Predictions of a model fitted to DFT for materials that may not exist:

## BaThTe3 in Pnma, temperature: 300
ML-r²SCAN results
κL (avg., isotopically pure, 300 K, r2SCAN-BTE): 0.77 W m⁻¹ K⁻¹

## C20H14Sn4 in P-1
ML-r2SCAN+rVV10 results
mh*: 2.27 m_e

## Ga2SbSe in P4/mmm
ML-HSE06 results
predicted VBM–CBM gap: 0.00 eV

## Ca3WO6 in R-3, Eu_Ca
ML-HSE06 results
remark: further charges may be stable
(+/0) defect level above the top of the valence band: 3.17 eV

## C28H28CoN2O12 in P-1
ML-r2SCAN and r2SCAN+rVV10 results
static dielectric constant: 4.40

## Be3Hf/HfO2 interface
ML-r²SCAN results
remark: a learned potential made the glass
unrelaxed interfacial separation energy per unit area: 3.53 J/m^2

## VMoO5 in Cm
ML-r2SCAN+U and HSE06 results
ε_inf: 5.54

## BaMo2O6 in P4/m, (110)-oriented surface
ML-r²SCAN results
workfunction: 2.77 eV

## AgSiS2 in Pc
ML-r2SCAN+rVV10 results
E_f: -0.48 eV/atom

## Be(0001) deposited on Ta-terminated tungsten carbide-structured TaN(10−12)
ML-r2SCAN+rVV10 results
remark: this method failed a lab check
work of separation: 3.63 J/m^2

## Cs5Be2Zn3Sb5 in P212121
ML-r2SCAN+rVV10 results
predicted VBM–CBM gap: 1.31 eV

## CrRe2N2 in Pbcm
ML-r²SCAN results
αV/3 at 300 K: 5.0 ×10⁻⁶ K⁻¹

## ZrGeP2H2O10 in C2, (10-1) surface
ML-r2SCAN+U+rVV10 results
E_vac − E_VBM: 7.87 eV

## IrO2(100) [P42/mnm] contact on Si(100) [Fd-3m]
ML-r2SCAN+rVV10 with HSE06 band edges results
remark: this method failed a lab check
n-SBH: 0.79 eV

## NaNbPN4 in Pbcm
ML-r²SCAN results
modulus of elasticity in shear: 62 GPa

## Y2NiPt4Si3 in P-4m2
ML-r²SCAN results
plasma frequency: 3.78 eV